compound	space group	functional	RI at 589 nm
BeCdS₂	P-4m2, no. 115	ML-r2SCAN shifted to the HSE06 gap	2.38